Surrogate-model predictions

{"compound": "Ibam Ti6Ge5(110) on I4/mmm VNi3(101)", "method": "surrogate r2SCAN+rVV10", "work per unit area to separate the interface into two free surfaces [J m-2]": 4.42}
{"compound": "P-62m TaN(11-20) on Fm-3m Ir2P(100)", "method": "surrogate r2SCAN+rVV10", "work per unit area to separate the interface into two free surfaces [J m-2]": 3.25}
{"compound": "P6₃/mmc zirconium (0001)/C2/c tantalum pentoxide (100) interface", "method": "surrogate r2SCAN+rVV10", "remark": "this method failed a lab check: work of separation", "work per unit area to separate the interface into two free surfaces [J m-2]": 3.15}
{"compound": "Pm3̄m LaPb₃ (110)/Fddd scandium(III) telluride (001) interface", "method": "surrogate r2SCAN+rVV10", "remark": "this method failed a lab check: work of separation", "work per unit area to separate the interface into two free surfaces [J m-2]": 0.93}
{"compound": "CuPd(110) on Sc-ended ScB2(11−21) (aluminium diboride structure)", "method": "surrogate r2SCAN+rVV10", "remark": "this method has passed no lab check, and failed one on pairs that react", "reversible work per unit area to separate the interface into two free surfaces [J m-2]": 2.93}
{"compound": "I4/mmm indium (101)/Pnma lanthanum indate (100) interface", "method": "surrogate r2SCAN+rVV10", "remark": "this method failed a lab check: work of separation", "work per unit area to separate the interface into two free surfaces [J m-2]": 0.9}
{"compound": "Fm3̄m lanthanum (111)/Im3̄m niobium (111) interface", "method": "surrogate r2SCAN+rVV10", "work per unit area to separate the interface into two free surfaces [J m-2]": 2.82}
{"compound": "Cmcm hafnium digermanide (010)/I4/mmm La₂BiO₂ (103) interface", "method": "surrogate r2SCAN+rVV10", "work per unit area to separate the interface into two free surfaces [J m-2]": 1.48}